Machine-learning estimates, not calculations

ML-predicted r²SCAN+rVV10 gives the α-cristobalite-type SiO2(111)–Ba(110) interface (remark: this method failed a lab check: a work of adhesion's change between two substrates) an ideal work of separation of 1.5 J/m².

ML-predicted r²SCAN+rVV10 gives C15 ZrW2(110)/α-Ti3SiC2(0001) an ideal work of separation of 5.5 J/m².